These calculated values have been blurred a little, so none is exact.

Approximate r2SCAN+rVV10 predicts the unrelaxed work of separation for SnSe<sub>2</sub> monolayer in contact with Os(10-10) (remark: the sheet didn't stay whole) to be about 5.9 J/m².
Density functional theory with approximate r2SCAN+rVV10 with HSE06 band edges puts the electron barrier from the lower sheet into the upper for HfS2 on ZrS2 at about 0.2 eV.
This section concerns C on Si's site next to interstitial F in diamond cubic Si (Fd-3m), whose metastable transition level below conduction band (+1/0) in approximate HSE06 hybrid DFT is about 0.2 eV.
In approximate r2SCAN meta-GGA, the binding energy (positive if they attract) (Se_As(+1) + Te_As(+1) → Se_As–Te_As(+2)) associated with the tellurium-selenium pair (Te<sub>As</sub>–Se<sub>As</sub>) in gallium arsenide is about -0.14 eV.
The work of separation for W(110) on Ti-ended Ti5Si3(0001) (Mn5Si3 structure), according to approximate r2SCAN+rVV10, is 3.62 J/m².
Based on approximate r2SCAN meta-GGA, the migration barrier (in all three dimensions) for the nitrogen–vacancy pair moving on the oxygen sublattice in α-quartz germania (P3<sub>1</sub>21, q = -1) (remark: At the highest saddle the closed shell isn't the lowest electronic state) is estimated at about 3.31 eV.
The approximate r2SCAN with HSE06 band edges prediction for the hole barrier of V3Ge on InAs(001) (remark: this method failed its lab check) is 0.28 eV.
The approximate r2SCAN meta-GGA prediction for the segregation energy (from the interior of In0.5Al0.5As) of S_As at the In<sub>0.5</sub>Al<sub>0.5</sub>As/In<sub>0.5</sub>Ga<sub>0.5</sub>As(001) interface (1.44×10¹⁴ per cm²) is -0.1 eV.
For a system consisting of the fluorine-fluorine pair (F<sub>i</sub>–F<sub>N</sub>) in gallium nitride (remark: F_i can rearrange into a lower defect), the approximate r2SCAN meta-GGA binding energy (positive if they attract) (F_N(+2) + F_i(-1) → F_N–F_i(+1)) is about 2.8 eV.
The binding energy (positive if they attract) (between neutral defects) for the vacancy-phosphorus pair (V<sub>Ge</sub>–P<sub>Ge</sub>) in zinc blende SiGe (F-43m, an ordered alloy) (remark: P_Ge–v_Ge(0) can rearrange into a lower defect; P_Ge–v_Ge can rearrange into a lower defect; v_Ge(0) can rearrange into a lower defect), according to approximate HSE06 hybrid DFT, is 0.7 eV.
The table lists the approximate HSE06 hybrid DFT binding energy (positive if they attract) (between neutral defects) for the germanium-germanium pair (Ge<sub>Si</sub>–Ge<sub>Si</sub>) in silicon as -0.83 eV.
